Approximate values from a learned model

compound; theory; remark; formation energy per atom (E_form) [eV/atom]
non-crystalline 78SiO2·12SrO·10GeO2; ML-r2SCAN+rVV10; a learned potential made the glass; -2.89